Cd3Au/a-ZrO2 interface
functional: ML-r²SCAN
remark: a learned potential made the glass; this method failed a lab check
effective metal work function: 3.98 eV

Mn3PdSn3 (space group I4mm)
functional: ML-r²SCAN
G-modulus: 34.6 GPa

a-SiO2/TaO_x/a-HfO2
functional: ML-r²SCAN
remark: a learned potential made the glass; this method failed a lab check; the HfO2 is largely crystalline
ΔV_T: -0.220 V

LuTi/a-Al2O3 interface
functional: ML-r²SCAN
remark: a learned potential made the glass
unrelaxed work of adhesion: 4.00 J/m^2

SiSeS (space group P21/c), (11-1) surface, from the bulk band edges
functional: ML-r2SCAN+rVV10
IP: 6.50 eV

rhombohedral HfK2Te3O12 (space group R-3m)
functional: ML-HSE
estimated energy band gap: 3.63 eV

largely disordered Lu3W/a-ZrO2 interface, interfacial oxygen 4.5 nm⁻²
functional: ML-r²SCAN
remark: a learned potential made the glass
unrelaxed work of adhesion: 4.91 J/m^2

hexagonal PtIn (space group P-6m2), neutral indium vacancy defect, In-rich regime
functional: ML-r²SCAN
formation energy E_f: 2.50 eV

tetragonal HfSrN (space group P4/nmm)
functional: ML-r²SCAN
G-modulus: 33.6 GPa

amorphous indium bismuth hafnium tin oxide (In0.5Bi0.36Hf0.1Sn0.04O1.57)
functional: ML-r2SCAN+rVV10
remark: a learned potential made the glass
Young's modulus E: 77 GPa

monoclinic C14H10I2CuO4 (space group P2_1/c)
functional: ML-HSE
estimated energy band gap: 3.04 eV

monoclinic IrTb2O5 (space group C2/c)
functional: ML-r²SCAN
static dielectric constant ε_0: 20.2